Estimates for ideal, clean interfaces

crystal, method, remark, ideal work of separation [J/m^2]
cubic HoTl(110) grown on orthorhombic ZnSiN2(100), surrogate r2SCAN+rVV10, this method failed a lab check: work of separation, 2.41
bcc Cr(100) grown on orthorhombic LaYO3(100), surrogate r2SCAN+rVV10, this method failed a lab check: work of separation, 1.48
rhombohedral perovskite LaCuO3(10-14) grown on cubic CoAl2O4(110), surrogate r2SCAN+rVV10, this method failed a lab check: work of separation, 2.83
trigonal CaSb2O6(10-12) grown on orthorhombic Rb2PtS2(001), surrogate r2SCAN+rVV10, -, 0.75
I4/mcm Hf2Ge(112) on F-43m AgI(111)B, surrogate r2SCAN+rVV10, this method failed a lab check: work of separation, 1.21
tetragonal Ti3Ge(110) grown on tetragonal CuAl2(211), surrogate r2SCAN+rVV10, -, 2.93
H-phase Ti2AlN(0001) grown on trigonal CaCd2As2(0001), surrogate r2SCAN+rVV10, this method failed a lab check: work of separation, 2.58
hexagonal Hf(10-10) grown on CsCl-type TiRe(110), surrogate r2SCAN+rVV10, -, 4.56
hexagonal VB2(10-12) grown on cubic PbTe(111), surrogate r2SCAN+rVV10, this method failed a lab check: work of separation, 1.68
orthorhombic Pd7Se4(010) grown on tetragonal Bi2O2Se(112), surrogate r2SCAN+rVV10, this method failed a lab check: work of separation, 1.32
Pm-3m SmRh(110) on P-421m AgYTe2(001), surrogate r2SCAN+rVV10, this method failed a lab check: work of separation, 1.36
CsCl-type TiRe(110) grown on monoclinic CuAl(11-2), surrogate r2SCAN+rVV10, -, 4.18
tetragonal Ni3P(110) grown on cubic TaC(100), surrogate r2SCAN+rVV10, -, 2.38
P-3m1 PtTe2(0001) on I4/mmm BaO2(110), surrogate r2SCAN+rVV10, this method failed a lab check: work of separation, 0.35
monoclinic Ni5Ge3(110) grown on CrB-type TaB(001), surrogate r2SCAN+rVV10, -, 4.55
face-centered cubic Au(100) grown on cubic CsCl(100), surrogate r2SCAN+rVV10, this method failed a lab check: work of separation, 0.46
cubic Ca(111) grown on ε-Ni3N(0001), surrogate r2SCAN+rVV10, -, 3.16
cubic GeTe(110) grown on orthorhombic LaLuO3(100), surrogate r2SCAN+rVV10, -, 1.04
cubic HfN(100) grown on cubic TbHg(110), surrogate r2SCAN+rVV10, -, 2.13
I-4 Cu2ZnSnS4(100) on Pnnm FeP2(101), surrogate r2SCAN+rVV10, -, 1.81
monoclinic CoGe(110) grown on B1 TbTe(100), surrogate r2SCAN+rVV10, -, 1.7
Pnnm PtGe2(101) on P21/c Pt5Se4(001), surrogate r2SCAN+rVV10, -, 1.33
P-Ti3AlC(111) grown on cubic ScAl3(111), surrogate r2SCAN+rVV10, -, 4.06
tetragonal VNi3(001) grown on cubic V3Sn(100), surrogate r2SCAN+rVV10, -, 4.68
cubic LaMg(110) grown on cubic Pd3Sn(111), surrogate r2SCAN+rVV10, -, 2.68
F-43m CdS(110) on Pm-3m CsPbCl3(110), surrogate r2SCAN+rVV10, -, 0.43
cubic PbSe(100) grown on cubic PbS(110), surrogate r2SCAN+rVV10, -, 0.45
ε-Cu15Si4(100) grown on MgCu2-type ScNi2(100), surrogate r2SCAN+rVV10, -, 3.66
rhombohedral CsICl2(11-20) grown on InSe(0001) (P6_3/mmc), surrogate r2SCAN+rVV10, -, 0.19
I4/mcm CoSn2(101) on Cmcm Pd3S(001), surrogate r2SCAN+rVV10, -, 2.42
Ca(001) bonded to Ru-terminated RuSi(111), surrogate r2SCAN+rVV10, "this method has passed no lab check, and failed one on pairs that react", 2.76
orthorhombic GdAlO3(001) grown on t-HfO2(001), surrogate r2SCAN+rVV10, -, 1.79